## Ra3Al3N5(01-1) surface (P1)
ML-r²SCAN results
surface formation energy: 0.6 J m⁻²

## Pt(100)–monolayer HfSe2 interface
ML-r2SCAN+rVV10 results
energy per unit area to separate the interface into unrelaxed slabs: 1.5 J m⁻²

## Lu3SnB5 (P-6m2)
ML-PBEsol results
incompressibility: 139 GPa

## Ag2PbF6 (C2/c)
ML-r²SCAN results
hole effective mass: 9 m₀

## Ag6ZnSe4 (P4_2/nmc)
ML-r²SCAN results
hole effective mass: 0.7 m₀

## olivine-type Ca2SiSe4, lithium at the calcium position
ML-r2SCAN+rVV10 with HSE06 band edges results
remark: further charges may be stable
charge-state transition level (−1/0) referenced to the VBM: 0.9 eV

## amorphous Si96Al4 oxynitride with 31% N
an ML model of a learned potential results
density (d): 2.5 g/cc

## Na4BaP2 (R-3m), neutral missing sodium atom, Na-rich limit
ML-r²SCAN results
ΔE_f: 1.4 eV

## LaTh3C4 (Cm)
ML-r2SCAN+rVV10 results
incompressibility: 101 GPa

## melt-quenched amorphous SnO2-SiO2-WO3 (37 mol% SiO2 and 23 mol% WO3, balance SnO2)
ML-r2SCAN with HSE06's shift results
remark: a learned potential made the glass; this method failed a lab check
predicted optical gap E_opt from Tauc extrapolation: 4.1 eV

## CoSi4Ir (Amm2)
ML-r²SCAN results
ΔE_f: -0.3 eV per atom

## BaCo4Sb2O12 (I4/m)
ML-HSE06 results
high-frequency dielectric constant: 4.6

## Mg2GeS4 (Cmcm)
ML-r²SCAN results
hole effective mass: 1.1 m₀

## Zr10SiC2N (P2_1)
ML-r²SCAN results
electrical resistivity at 300 K: 166 μΩ·cm

## Ca2PtO2F2 (I4/mmm)
ML-HSE06 results
hole effective mass: 1.1 m₀

## Pb(111)/SrF2(110) stack
ML-r2SCAN+rVV10 with HSE06 band edges results
n-type Schottky barrier height: 3.9 eV

## amorphous Si45Sc37Zr18 oxide
ML-r²SCAN results
remark: a learned potential made the glass
static relative permittivity: 11

## Ca3Cu12RhSn16O48 (P1)
ML-HSE06 results
ΔE_f: -1.4 eV per atom

## Pt2Si contact to Ge(100)
ML-r2SCAN with HSE06 band edges results
remark: this method failed a lab check
n-type Schottky barrier height: 0.7 eV

## Ba0.5Sr0.5HfO3/CaZrO3 on PrScO3(001)
an ML model of a dielectric-dependent hybrid + SOC results
remark: this method failed a lab check
ΔE_v (Ba0.5Sr0.5HfO3 relative to CaZrO3): 0.0 eV

## HfSiS–monolayer Bi2Te3 interface
ML-r2SCAN+rVV10 results
energy per unit area to separate the interface into unrelaxed slabs: 0.3 J m⁻²

## a-Be0.9Ta0.1O0.7N0.3/InGaAs2
ML-r2SCAN with hybrid band edges results
remark: a learned potential made the glass; this method failed a lab check
ΔE_c (Be0.9Ta0.1O0.7N0.3 relative to InGaAs2): 3.0 eV

## TiSi2 contact to ZnO(10-10)
ML-r2SCAN with HSE06 band edges results
remark: this method failed a lab check
n-type Schottky barrier height: -0.2 eV

## TmAl4 (I4/mmm)
ML-r²SCAN results
shear modulus G: 29 GPa